Machine-learning estimates, not calculations

P-3m1 ZrTe2(0001) on Pnma Pt2Ge3(100); ML-estimated r2SCAN+rVV10; ideal work of separation 0.99 J/m²